Output of a DFT surrogate for materials that may not exist (not simulated directly)

PdBi<sub>2</sub>/aluminum nitride (10-10) contact
functional: ML-r²SCAN with HSE06 band edges
remark: this method failed a lab check
electron barrier: 2.95 eV